Surrogate-model predictions

alpha-Al2O3 in R-3c, defect pair of substitutional iron on the aluminum site and an interstitial cobalt atom (Fe_{Al}–Co_{i}) by ML-predicted hybrid DFT (HSE06) => association energy (isolated defects minus complex) for neutral pair from neutral constituents 3.67 eV
AlAs, defect pair of substitutional lithium on the aluminum site and substitutional silicon on the aluminum site (LiAl–SiAl) by ML-predicted hybrid DFT (HSE06) (remark: shallow levels aren't counted) => charge-state transition level (0/1+) referenced to the VBM 0.06 eV
HfO2 in Pca21, manganese diffusing interstitially, polar orthorhombic, q=+1 by ML-predicted hybrid DFT (HSE06) => migration barrier 2.4 eV
OZn, arsenic diffusing interstitially, q=+5 by ML-DFT (r2SCAN) => migration barrier 1.99 eV
ordered Hf0.5Zr0.5O2 in Pc, defect pair of substitutional indium on the zirconium site and substitutional magnesium on the zirconium site (InZr–MgZr), ordered arrangement of the alloy atoms by ML-hybrid DFT (HSE06) => association energy (isolated defects minus complex) for neutral pair from neutral constituents 1 eV
4H-SiC in P63mc, Sc on Si's site next to interstitial Fe by ML-predicted hybrid DFT (HSE06) => association energy (isolated defects minus complex) for (Sc_{Si}–Fe_{i})^{1-} from Sc_{Si}^{1-} + Fe_{i}^{0} 0.47 eV
ZrO2 in P21/c, vanadium migration by the interstitial mechanism, monoclinic, charge +1 by ML-predicted DFT (r2SCAN) => migration barrier 2.65 eV
cubic O3Y2 in Ia-3, defect pair of substitutional magnesium on the yttrium site and substitutional nitrogen on the oxygen site (MgY–NO) by ML-estimated hybrid DFT (HSE06) (remark: shallow levels aren't counted) => charge-state transition level (3+/4+) under the CBM 5.35 eV
bixbyite In2O3 in Ia-3, Ca on In's site next to Ge on In's site by estimated hybrid DFT (HSE06) (remark: shallow levels aren't counted) => charge-state transition level (0/1+) referenced to the VBM 0.47 eV
GaN, defect pair of substitutional oxygen on the nitrogen site and an interstitial manganese atom (O_{N}–Mn_{i}) by estimated hybrid DFT (HSE06) (remark: shallow levels aren't counted) => charge-state transition level (1+/2+) referenced to the VBM 1.59 eV
O3SrTi in I4/mcm, fluorine diffusing interstitially, tetragonal, q=-1 by surrogate hybrid DFT (HSE06) => migration barrier 0.94 eV
Si, defect pair of a substitutional tellurium atom and an interstitial cobalt atom (Te_{Si}–Co_{i}) by ML-estimated hybrid DFT (HSE06) => association energy (isolated defects minus complex) for neutral pair from neutral constituents 0.45 eV
β-Ga2O3 in C2/m, F on O's site next to Si on O's site by ML-estimated hybrid DFT (HSE06) => association energy (isolated defects minus complex) for (F_{O}–Si_{O})^{1-} from F_{O}^{1+} + Si_{O}^{2-} 1.34 eV
α-quartz SiO2 in P3221, Ga on Si's site next to P on O's site by ML-hybrid DFT (HSE06) => association energy (isolated defects minus complex) for (Ga_{Si}–P_{O})^{4+} from Ga_{Si}^{1+} + P_{O}^{3+} 5.92 eV
InP, defect pair of substitutional carbon on the phosphorus site and substitutional silicon on the phosphorus site (CP–SiP) by ML-estimated hybrid DFT (HSE06) => association energy (isolated defects minus complex) for neutral pair from neutral constituents 0.57 eV
hexagonal La2O3 in P-3m1, Mo on La's site next to interstitial H by ML-predicted hybrid DFT (HSE06) (remark: shallow levels aren't counted) => charge-state transition level (3+/4+) under the CBM 3.09 eV
SZn in F-43m, vacancy-assisted diffusion of substitutional tin on zinc sites, zinc-blende, q=0 by estimated hybrid DFT (HSE06) => migration barrier 1.64 eV